Approximate values from a learned model:

orthorhombic Ca10Lu6Al2In3Ga9Pd20 (space group Cmmm, #65) by ML-r²SCAN -> reflectance at a wavelength of 450 nm 45.9 %
Sr2Ba4InGa3 (space group P-4m2) by ML-r²SCAN -> reflectance at a wavelength of 450 nm 49.9 %
hexagonal GdGa2Sn (space group P63/mmc, #194) by ML-r²SCAN -> reflectance at a wavelength of 450 nm 63.0 %
tetragonal SrScCu7NiSn (space group P4/nmm, #129) by ML-r²SCAN -> reflectance at a wavelength of 450 nm 53.8 %